Crystal; Space group; Method; Remark; Result
1L-SnSe2/WSi2 (110); -; ML-r2SCAN+rVV10 with HSE06 band edges; this method failed a lab check; n-type barrier height 0.11 eV
C54 RuAl2 (111) deposited on cubic BeS (110); -; ML-r2SCAN+rVV10; this method failed a lab check; work of separation 0.85 J m⁻²
NbH10C4OS2Cl3; P1; ML-r2SCAN; -; predicted bandgap 2.45 eV
amorphous Si60P23Y17 oxide; -; ML-r2SCAN+rVV10; a learned potential made the glass; mass density 2.77 g/cc